Within ML-r2SCAN meta-GGA, the interface between Mo₃Ca and a-HfO₂, with 2 interfacial O atoms per nm² (remark: a learned potential made the glass) is found to have a work of adhesion Wad for rigid separation of 2.98 J/m2. Within ML-r2SCAN meta-GGA, the interface between Ba₃Au and a-Al₂O₃ (remark: a learned potential made the glass) is found to have a work of adhesion Wad for rigid separation of 2.14 J/m2. the interface between V₃Cr and a-HfO₂ was studied in ML-r2SCAN meta-GGA (remark: a learned potential made the glass), where its work of adhesion Wad for rigid separation equals 3.40 J/m2. the interface between W₃V and a-ZrO₂ was studied in ML-r2SCAN meta-GGA (remark: a learned potential made the glass), where its work of adhesion Wad for rigid separation equals 3.32 J/m2.